Neural-network predictions for real and hypothetical materials (not calculations).

At the ML-r²SCAN+rVV10 with HSE06 band edges level, Al (111)/Mg-ended KMgF3 (001) (cubic perovskite type) shows a Schottky barrier Φ_n of 3.66 eV.
At the ML-r²SCAN+rVV10 with HSE06 band edges level, Fe (110)/LaScO3 (100) (orthorhombic perovskite type) shows a Schottky barrier Φ_n of 1.88 eV.
At the ML-r²SCAN+rVV10 with HSE06 band edges level, Sb (0001)/Zr-ended CaZrO3 (010) (orthorhombic perovskite type) shows a Schottky barrier Φ_n of 3.02 eV.
According to ML-r²SCAN+rVV10 with HSE06 band edges, Ni (111)/C (001) (diamond structure) has a Schottky barrier Φ_n of 4.44 eV.
At the ML-r²SCAN+rVV10 with HSE06 band edges level, Pt(111) on YTaO4(−111) (M′-fergusonite structure) shows a Schottky barrier Φ_n of 2.65 eV.
According to ML-r²SCAN+rVV10 with HSE06 band edges, TiAl(101) on BaO-ended BaZrO3(001) (cubic perovskite structure) has a Schottky barrier Φ_n of 0.71 eV.
According to ML-r²SCAN+rVV10 with HSE06 band edges, Cu3Au(111) on MgF2(100) (rutile structure) has a Schottky barrier Φ_n of 2.90 eV.
At the ML-r²SCAN+rVV10 with HSE06 band edges level, TiAl (101)/Si3N4 (0001) (β-silicon nitride structure) shows a Schottky barrier Φ_n of 3.47 eV.
According to ML-r²SCAN+rVV10 with HSE06 band edges, Ni(001) on Ta2O5(111) (B-type pentoxide structure) has a Schottky barrier Φ_n of 1.11 eV.
According to ML-r²SCAN+rVV10 with HSE06 band edges, Ni (111)/Li2O (111) (antifluorite type) has a Schottky barrier Φ_n of 5.03 eV.
According to ML-r²SCAN+rVV10 with HSE06 band edges, Cd(0001) on BeO(11−20) (wurtzite structure) has a Schottky barrier Φ_n of 4.54 eV.
According to ML-r²SCAN+rVV10 with HSE06 band edges, Co (0001)/CeO2 (110) (fluorite type) has a Schottky barrier Φ_n of 0.79 eV.
According to ML-r²SCAN+rVV10 with HSE06 band edges, Nb (110)/In2O3 (01−12) (corundum structure) has a Schottky barrier Φ_n of -0.65 eV.
At the ML-r²SCAN+rVV10 with HSE06 band edges level, Fe (110)/SrHfO3 (001) (orthorhombic perovskite type) shows a Schottky barrier Φ_n of 1.64 eV.
According to ML-r²SCAN+rVV10 with HSE06 band edges, CuAu(101) on BaWO4(101) (scheelite structure) has a Schottky barrier Φ_n of 3.14 eV.
According to ML-r²SCAN+rVV10 with HSE06 band edges, Ag (001)/LiNbO3 (11−20) (lithium niobate type) has a Schottky barrier Φ_n of 0.69 eV.
At the ML-r²SCAN+rVV10 with HSE06 band edges level, Hf (0001)/YOF (0001) (rhombohedral oxyfluoride type) shows a Schottky barrier Φ_n of 1.96 eV.
At the ML-r²SCAN+rVV10 with HSE06 band edges level, W(110) on KBr(001) (rock salt structure) shows a Schottky barrier Φ_n of 1.99 eV.
According to ML-r²SCAN+rVV10 with HSE06 band edges, CuZn (110)/KCl (110) (rock salt type) has a Schottky barrier Φ_n of 2.99 eV.
At the ML-r²SCAN+rVV10 with HSE06 band edges level, Sb(0001) on ZrO2-ended BaZrO3(001) (cubic perovskite structure) shows a Schottky barrier Φ_n of 2.67 eV.
According to ML-r²SCAN+rVV10 with HSE06 band edges, Os (0001)/AlF3 (11−20) (rhombohedral trifluoride type) has a Schottky barrier Φ_n of 2.42 eV.
At the ML-r²SCAN+rVV10 with HSE06 band edges level, Cu(111) on YF3(001) (β-YF3 structure) shows a Schottky barrier Φ_n of 4.50 eV.
According to ML-r²SCAN+rVV10 with HSE06 band edges, Al3Sc (111)/SrHfO3 (001) (orthorhombic perovskite type) has a Schottky barrier Φ_n of 1.43 eV.
At the ML-r²SCAN+rVV10 with HSE06 band edges level, Ir (111)/BeO (11−20) (wurtzite type) shows a Schottky barrier Φ_n of 5.76 eV.
According to ML-r²SCAN+rVV10 with HSE06 band edges, Co (0001)/Li2O (110) (antifluorite type) has a Schottky barrier Φ_n of 3.47 eV.
At the ML-r²SCAN+rVV10 with HSE06 band edges level, Bi(0001) on CaWO4(001) (scheelite structure) shows a Schottky barrier Φ_n of 1.23 eV.
According to ML-r²SCAN+rVV10 with HSE06 band edges, Pt (111)/KBr (110) (rock salt type) has a Schottky barrier Φ_n of 2.92 eV.
At the ML-r²SCAN+rVV10 with HSE06 band edges level, Ir (001)/YPO4 (100) (zircon type) shows a Schottky barrier Φ_n of 4.26 eV.
According to ML-r²SCAN+rVV10 with HSE06 band edges, CoAl(110) on ZnTiO3(0001) (ilmenite structure) has a Schottky barrier Φ_n of 1.64 eV.
At the ML-r²SCAN+rVV10 with HSE06 band edges level, Bi (0001)/ScPO4 (100) (zircon type) shows a Schottky barrier Φ_n of 1.91 eV.
At the ML-r²SCAN+rVV10 with HSE06 band edges level, Pt3Sn(111) on MgGa2O4(001) (spinel structure) shows a Schottky barrier Φ_n of 2.04 eV.